Machine-learning estimates, not calculations

interface between RuAl(110) and SrO-terminated SrTiO3(001) (cubic perovskite structure)
functional: surrogate r2SCAN+rVV10
remark: this method failed a lab check: a work of adhesion's change between two substrates
work of separation W_sep: 0.85 J/m²

Fd-3m ZnCr2O4(100) on Fd-3m MgRh2O4(100)
functional: surrogate r2SCAN+rVV10
work of separation W_sep: 5.19 J/m²

orthorhombic CoGe2(110) on top of cubic GaSb(110)
functional: surrogate r2SCAN+rVV10
remark: this method failed a lab check: work of separation
work of separation W_sep: 1.4 J/m²

hexagonal SrP(10-10) on top of cubic AgBr(110)
functional: surrogate r2SCAN+rVV10
work of separation W_sep: 1.28 J/m²

fcc Co(111) on top of tetragonal Nb5Se4(110)
functional: surrogate r2SCAN+rVV10
work of separation W_sep: 2.25 J/m²

Ruddlesden-Popper Ca3Ti2O7(100) on top of cubic Ge(110)
functional: surrogate r2SCAN+rVV10
work of separation W_sep: 0.68 J/m²

fcc Ni(110) on top of orthorhombic ThSe2(101)
functional: surrogate r2SCAN+rVV10
remark: this method failed a lab check: work of separation
work of separation W_sep: 2.31 J/m²

interface between Al(111) and PdSi(111) (MnP structure)
functional: surrogate r2SCAN+rVV10
remark: this method has passed no lab check, and failed one on pairs that react
work of separation W_sep: 2.29 J/m²

Fm-3m Au(111) on R-3 BaSnF6(11-20)
functional: surrogate r2SCAN+rVV10
remark: this method failed a lab check: work of separation
work of separation W_sep: 0.37 J/m²

trigonal Ti2O(10-10) on top of bcc Ra(100)
functional: surrogate r2SCAN+rVV10
work of separation W_sep: 1.41 J/m²

cubic HfB12(100) on top of tetragonal RbAgO(110)
functional: surrogate r2SCAN+rVV10
remark: this method failed a lab check: work of separation
work of separation W_sep: 0.84 J/m²

orthorhombic CaAg(111) on top of fcc Pb(111)
functional: surrogate r2SCAN+rVV10
work of separation W_sep: 1.22 J/m²

hexagonal MoN(11-20) on top of orthorhombic OsP2(010)
functional: surrogate r2SCAN+rVV10
remark: this method failed a lab check: work of separation
work of separation W_sep: 2.98 J/m²

TaN(10-10) (P-62m) on top of cubic HoTl(111)
functional: surrogate r2SCAN+rVV10
work of separation W_sep: 3.41 J/m²

L12 HfIr3(111) on top of tetragonal ZrAl3(001)
functional: surrogate r2SCAN+rVV10
work of separation W_sep: 4.72 J/m²

Fm-3m Na2Se(111) on P-3m1 MgI2(0001)
functional: surrogate r2SCAN+rVV10
work of separation W_sep: 0.18 J/m²

fcc Pd(111) on top of monoclinic BiO2(100)
functional: surrogate r2SCAN+rVV10
remark: this method failed a lab check: work of separation
work of separation W_sep: 0.98 J/m²

interface between TiN(001) and VN(110) (rock salt structure)
functional: surrogate r2SCAN+rVV10
remark: this method has passed no lab check, and failed one on pairs that react
work of separation W_sep: 2.4 J/m²

rhombohedral Bi(01-12) on top of rhombohedral RbPrSe2(10-14)
functional: surrogate r2SCAN+rVV10
remark: this method failed a lab check: work of separation
work of separation W_sep: 0.48 J/m²

trigonal Ag2F(10-10) on top of tetragonal Pb2ZrTiO6(110) [perovskite (100)]
functional: surrogate r2SCAN+rVV10
remark: this method failed a lab check: work of separation
work of separation W_sep: 1.47 J/m²

tetragonal Ni3P(110) on top of hexagonal Ti(0001)
functional: surrogate r2SCAN+rVV10
work of separation W_sep: 4.35 J/m²

hexagonal Zr3Al3C5(0001) on top of AuCu3-type TmIn3(111)
functional: surrogate r2SCAN+rVV10
work of separation W_sep: 2.25 J/m²

hexagonal VP(10-10) on top of C15 NdMg2(111)
functional: surrogate r2SCAN+rVV10
work of separation W_sep: 2.43 J/m²

L12 CuAu3(100) on top of tetragonal SrO2(001)
functional: surrogate r2SCAN+rVV10
remark: this method failed a lab check: work of separation
work of separation W_sep: 0.77 J/m²